Compound, Theory, Remark, Young's modulus E [GPa]
amorphous W75Cu25, ML-r2SCAN, a learned potential made the glass; the modulus is about 15% above a fully relaxed glass's, 194
amorphous Al0.54Si0.29B0.17O1.258N0.258, ML-r²SCAN+rVV10, a learned potential made the glass, 123
amorphous Hf43Ni36La21 oxide, ML-r²SCAN+rVV10, a learned potential made the glass, 114
amorphous 82.1HfO2·12.6ZrO2·5.3Nb2O5, ML-r²SCAN+rVV10, a learned potential made the glass, 143
amorphous Ti15Si76H9 (mass density 2.418 g cm⁻³), ML-r²SCAN+rVV10, a learned potential made the glass, 121
amorphous 76.4HfO2·12.4Ta2O5·11.2ZrO2, ML-r²SCAN+rVV10, a learned potential made the glass, 138
amorphous Ir90Zr6B4, ML-r2SCAN, a learned potential made the glass; the modulus is about 15% above a fully relaxed glass's, 178
amorphous Al53Ca23Si20Te4 oxynitride with 35% N, ML-r²SCAN+rVV10, a learned potential made the glass, 131
amorphous 85.7ZnO·9.7Ga2O3·4.6In2O3, ML-r²SCAN+rVV10, a learned potential made the glass, 93
amorphous 68.1Al2O3·31.9ZrO2, ML-r²SCAN+rVV10, a learned potential made the glass, 154
amorphous Ti65Ni19Al16 oxynitride with 39% N, ML-r²SCAN+rVV10, a learned potential made the glass, 152
amorphous 53Ta2O5·24Nb2O5·23Al2O3, ML-r²SCAN+rVV10, a learned potential made the glass, 87
amorphous Cu85N15 (mass density 2.094 g cm⁻³), ML-r²SCAN+rVV10, a learned potential made the glass, 90
amorphous Si12B53N29O6 (mass density 2.915 g cm⁻³), ML-r²SCAN+rVV10, a learned potential made the glass, 347
amorphous Nb69Si21Mg10 oxide, ML-r²SCAN+rVV10, a learned potential made the glass, 68
amorphous Ta62Sn17As12Sb9, ML-r²SCAN+rVV10, a learned potential made the glass, 116
amorphous Nb80Si12Ni8 oxide, ML-r²SCAN+rVV10, a learned potential made the glass, 65
amorphous 90.4Ta2O5·7.7BaO·1.9Nb2O5, ML-r²SCAN+rVV10, a learned potential made the glass, 88
amorphous Fe81Ta14Ti5, ML-r2SCAN, a learned potential made the glass; the modulus is about 15% above a fully relaxed glass's, 144
amorphous 60.1MgO·36.3TiO2·3.6Ta2O5, ML-r²SCAN+rVV10, a learned potential made the glass, 124
amorphous 40.8Al2O3·49.3SiO2·9.9ZrO2, ML-r²SCAN+rVV10, a learned potential made the glass, 111
amorphous B78Sc18Si4 oxide, ML-r²SCAN+rVV10, a learned potential made the glass, 51.2
amorphous Sb69As7S24, ML-r²SCAN+rVV10, a learned potential made the glass, 28.9
amorphous Al0.46B0.33Si0.21O1.248N0.238, ML-r²SCAN+rVV10, a learned potential made the glass, 105
amorphous Al70Si16Ti14 oxide, ML-r²SCAN+rVV10, a learned potential made the glass, 136
amorphous Sb16Te75Se9, ML-r²SCAN+rVV10, a learned potential made the glass, 19.9
amorphous Si14Ga8Ge10Se68, ML-r²SCAN+rVV10, a learned potential made the glass, 15.8
amorphous As24Te20Se24S32, ML-r²SCAN+rVV10, a learned potential made the glass, 15.1
amorphous Si83La17 oxynitride with 35% N, ML-r²SCAN+rVV10, a learned potential made the glass, 112
amorphous 62.6HfO2·27.5SiO2·6.6Ta2O5·3.3La2O3, ML-r²SCAN+rVV10, a learned potential made the glass, 109
amorphous W77N14P9, ML-r2SCAN, a learned potential made the glass; the modulus is about 15% above a fully relaxed glass's, 228
amorphous 32.5Y2O3·46.4SiO2·21.2TiO2, ML-r²SCAN+rVV10, a learned potential made the glass, 100